Estimates for ideal, clean interfaces

{"formula": "PtAl (110) (P213) on Au (111) (Fm-3m)", "xc": "estimated r²SCAN+rVV10", "interfacial work of separation [J m⁻²]": 2.6}
{"formula": "ErAs (100) (Fm-3m) on MgH2 (100) (P42/mnm)", "xc": "estimated r²SCAN+rVV10", "remark": "this method failed a lab check: work of separation", "interfacial work of separation [J m⁻²]": 0.6}
{"formula": "Sc2C (0001) (P-3m1) on YNi2 (111) (Fd-3m)", "xc": "estimated r²SCAN+rVV10", "interfacial work of separation [J m⁻²]": 2.5}
{"formula": "Hf (10-10) (P63/mmc) on Ni3C (01-12) (R-3c)", "xc": "estimated r²SCAN+rVV10", "interfacial work of separation [J m⁻²]": 4.6}
{"formula": "Re (0001) (P63/mmc) on VNi3 (001) (I4/mmm)", "xc": "estimated r²SCAN+rVV10", "interfacial work of separation [J m⁻²]": 6.1}
{"formula": "V3B4 (001) (Immm) on YSi (001) (Cmcm)", "xc": "estimated r²SCAN+rVV10", "interfacial work of separation [J m⁻²]": 3.3}
{"formula": "V3S (110) (I-42m) on Nb6C5 (110) (C2/m)", "xc": "estimated r²SCAN+rVV10", "interfacial work of separation [J m⁻²]": 3.7}
{"formula": "Li (110) (Im-3m) on VB2 (10-12) (P6/mmm)", "xc": "estimated r²SCAN+rVV10", "interfacial work of separation [J m⁻²]": 2.8}